Surrogate-model predictions

Compound	Functional	Remark	Result
Co$_2$FeAl (111) deposited on ZnSe (111)B	surrogate r2SCAN+rVV10	this method failed a lab check: work of separation	work of separation (WoS) 1.98 J/m2
SrGd$_2$O$_4$ (001) deposited on YF$_3$ (010)	surrogate r2SCAN+rVV10	-	work of separation (WoS) 1.23 J/m2
CaPtO$_3$ (011) deposited on GaS (0001)	surrogate r2SCAN+rVV10	-	work of separation (WoS) 0.45 J/m2
Tl(0001) on SrVO3(110) (cubic perovskite structure)	surrogate r2SCAN+rVV10	this method has passed no lab check, and failed one on pairs that react	interfacial cleavage energy 0.53 J/m2
Ag$_3$PSe$_4$ (010) deposited on Ca$_4$P$_2$O (101)	surrogate r2SCAN+rVV10	-	work of separation (WoS) 1.07 J/m2
I4/mmm TiAl3(101) on I4/mmm Na2HgO2(110)	surrogate r2SCAN+rVV10	this method failed a lab check: work of separation	work of separation (WoS) 3.22 J/m2
Fm-3m NiSi2(111) on Pnma ZrGe(110)	surrogate r2SCAN+rVV10	-	work of separation (WoS) 2.1 J/m2
Im-3m Mo(111) on Pm-3n V3Sb(111)	surrogate r2SCAN+rVV10	-	work of separation (WoS) 4.89 J/m2
Tb(0001) on Rb₂PtCl₆(111)	surrogate r2SCAN+rVV10	this method failed a lab check: work of separation	work of separation (WoS) 2.05 J/m2
TiSb$_2$ (110) deposited on Ba$_3$P$_2$O$_8$ (0001)	surrogate r2SCAN+rVV10	this method failed a lab check: work of separation	work of separation (WoS) 0.46 J/m2
IrF$_3$ (10$\bar{1}$1) deposited on CdO (100)	surrogate r2SCAN+rVV10	-	work of separation (WoS) 1.28 J/m2
Fd-3m ZrMo2(110) on R-3c NdAlO3(10-14)	surrogate r2SCAN+rVV10	this method failed a lab check: work of separation	work of separation (WoS) 2.56 J/m2